Estimates, from a fitted model

Columns: ML-estimated incompressibility [GPa]; ML-estimated thermal conductivity [W/(m K)]; ML-estimated formation energy [eV/at.]; ML-estimated modulus of elasticity [GPa]
Tm2Hf2O7 is 170 1.81 -3.85 243
Sm2TeO6 is 140 3.14 -2.82 154
Ta3S is 220 2.79 -0.53 233
Te5P3 is 25 1.62 0.04 38.5
AsCl5S is 8 0.99 -0.51 13.5
Gd3SbMn3Ga2 is 63 2.45 -0.61 103
CrP2S6 is 21 3.83 -0.48 34.6
WCeSCl7 is 18 0.88 -1.57 22.4